{"formula": "amorphous Mg42Si34Al12Y12 oxynitride with 6% N", "xc": "ML-r2SCAN+rVV10", "remark": "a learned potential made the glass", "formation energy relative to the pure elements [eV/atom]": -3.01}
{"formula": "amorphous tungsten-nickel-zinc-silicon (55 at.% W, 9 at.% Ni, 8 at.% Zn and 28 at.% Si)", "xc": "ML-r2SCAN", "remark": "a learned potential made the glass", "formation energy relative to the pure elements [eV/atom]": 0.13}
{"formula": "amorphous Si46N42C12 at 2.894 g/cm³", "xc": "ML-r2SCAN+rVV10", "remark": "a learned potential made the glass", "formation energy relative to the pure elements [eV/atom]": -0.71}
{"formula": "amorphous Sn-Mg-In-O (cation ratio Sn:Mg:In = 70:20:10)", "xc": "ML-r2SCAN+rVV10", "remark": "a learned potential made the glass", "formation energy relative to the pure elements [eV/atom]": -1.94}
{"formula": "amorphous Al/Zr-doped La₂O₃ (15 cation % Al and 5 cation % Zr)", "xc": "ML-r2SCAN+rVV10", "remark": "a learned potential made the glass", "formation energy relative to the pure elements [eV/atom]": -3.64}
{"formula": "amorphous nickel-molybdenum (55 at.% Ni and 45 at.% Mo)", "xc": "ML-r2SCAN", "remark": "a learned potential made the glass", "formation energy relative to the pure elements [eV/atom]": 0.15}
{"formula": "amorphous Hf49In6Te45", "xc": "ML-r2SCAN+rVV10", "remark": "a learned potential made the glass", "formation energy relative to the pure elements [eV/atom]": -0.54}
{"formula": "amorphous Si-doped Al₂O₃ (20 cation % Si)", "xc": "ML-r2SCAN+rVV10", "remark": "a learned potential made the glass", "formation energy relative to the pure elements [eV/atom]": -3.16}
{"formula": "amorphous Ni66B27Zn7 oxide", "xc": "ML-r2SCAN+rVV10", "remark": "a learned potential made the glass", "formation energy relative to the pure elements [eV/atom]": -1.82}
{"formula": "amorphous Ti-Pb-O (cation ratio Ti:Pb = 69:31)", "xc": "ML-r2SCAN+rVV10", "remark": "a learned potential made the glass", "formation energy relative to the pure elements [eV/atom]": -2.86}
{"formula": "amorphous Mg22Te32Se46", "xc": "ML-r2SCAN+rVV10", "remark": "a learned potential made the glass", "formation energy relative to the pure elements [eV/atom]": -0.41}
{"formula": "amorphous germanium-arsenic-selenium (64 at.% Ge, 13 at.% As and 23 at.% Se)", "xc": "ML-r2SCAN+rVV10", "remark": "a learned potential made the glass", "formation energy relative to the pure elements [eV/atom]": 0.05}
{"formula": "amorphous Si₁₉B₆₇N₃H₁₁ (at.%, 2.402 g/cm3)", "xc": "ML-r2SCAN+rVV10", "remark": "a learned potential made the glass", "formation energy relative to the pure elements [eV/atom]": 0.18}
{"formula": "amorphous germanium-silicon-selenium (25 at.% Ge, 6 at.% Si and 69 at.% Se)", "xc": "ML-r2SCAN+rVV10", "remark": "a learned potential made the glass", "formation energy relative to the pure elements [eV/atom]": -0.22}
{"formula": "amorphous Ba/Ta-doped GeO₂ (13 cation % Ba and 11 cation % Ta)", "xc": "ML-r2SCAN+rVV10", "remark": "a learned potential made the glass", "formation energy relative to the pure elements [eV/atom]": -2.07}
{"formula": "amorphous Ge60Si23Y17 oxide", "xc": "ML-r2SCAN+rVV10", "remark": "a learned potential made the glass", "formation energy relative to the pure elements [eV/atom]": -2.33}
{"formula": "amorphous Ge55Nb31Si14 oxide", "xc": "ML-r2SCAN+rVV10", "remark": "a learned potential made the glass", "formation energy relative to the pure elements [eV/atom]": -2.25}
{"formula": "amorphous antimony-tellurium-selenium-sulfur (13 at.% Sb, 20 at.% Te, 47 at.% Se and 20 at.% S)", "xc": "ML-r2SCAN+rVV10", "remark": "a learned potential made the glass", "formation energy relative to the pure elements [eV/atom]": 0.03}
{"formula": "amorphous iron-magnesium-titanium (42 at.% Fe, 33 at.% Mg and 25 at.% Ti)", "xc": "ML-r2SCAN", "remark": "a learned potential made the glass", "formation energy relative to the pure elements [eV/atom]": 0.12}
{"formula": "amorphous germanium-carbon (55 at.% Ge and 45 at.% C, ρ = 2.610 g/cm³)", "xc": "ML-r2SCAN+rVV10", "remark": "a learned potential made the glass", "formation energy relative to the pure elements [eV/atom]": 0.42}
{"formula": "amorphous boron-carbon (12 at.% B and 88 at.% C, ρ = 3.021 g/cm³)", "xc": "ML-r2SCAN+rVV10", "remark": "a learned potential made the glass", "formation energy relative to the pure elements [eV/atom]": 0.57}
{"formula": "amorphous N77Mg23 oxide", "xc": "ML-r2SCAN+rVV10", "remark": "a learned potential made the glass", "formation energy relative to the pure elements [eV/atom]": -1.46}
{"formula": "amorphous Hf27Zr26Si25La22 oxide", "xc": "ML-r2SCAN+rVV10", "remark": "a learned potential made the glass", "formation energy relative to the pure elements [eV/atom]": -3.55}
{"formula": "amorphous (Te₀.₇₃Hf₀.₂₇)O₂", "xc": "ML-r2SCAN+rVV10", "remark": "a learned potential made the glass", "formation energy relative to the pure elements [eV/atom]": -1.78}
{"formula": "amorphous yttrium-antimony-tellurium (19 at.% Y, 39 at.% Sb and 42 at.% Te)", "xc": "ML-r2SCAN+rVV10", "remark": "a learned potential made the glass", "formation energy relative to the pure elements [eV/atom]": -0.43}
{"formula": "amorphous (La₀.₈₉Lu₀.₁₁)₂O₃", "xc": "ML-r2SCAN+rVV10", "remark": "a learned potential made the glass", "formation energy relative to the pure elements [eV/atom]": -3.66}
{"formula": "amorphous B-doped P₂O₅ (18 cation % B)", "xc": "ML-r2SCAN+rVV10", "remark": "a learned potential made the glass", "formation energy relative to the pure elements [eV/atom]": -2.27}
{"formula": "amorphous Ga-Si-Sn-O (cation ratio Ga:Si:Sn = 49:28:23)", "xc": "ML-r2SCAN+rVV10", "remark": "a learned potential made the glass", "formation energy relative to the pure elements [eV/atom]": -2.18}
{"formula": "amorphous C:H (3 at.% H, ρ = 2.745 g/cm³)", "xc": "ML-r2SCAN+rVV10", "remark": "a learned potential made the glass", "formation energy relative to the pure elements [eV/atom]": 0.57}
{"formula": "amorphous germanium-silicon (66 at.% Ge and 34 at.% Si)", "xc": "ML-r2SCAN+rVV10", "remark": "a learned potential made the glass", "formation energy relative to the pure elements [eV/atom]": 0.19}
{"formula": "amorphous nickel-chromium-boron (45 at.% Ni, 29 at.% Cr and 26 at.% B)", "xc": "ML-r2SCAN", "remark": "a learned potential made the glass", "formation energy relative to the pure elements [eV/atom]": -0.01}
{"formula": "amorphous Ag64Ta29Nb7 oxide", "xc": "ML-r2SCAN+rVV10", "remark": "a learned potential made the glass", "formation energy relative to the pure elements [eV/atom]": -1.87}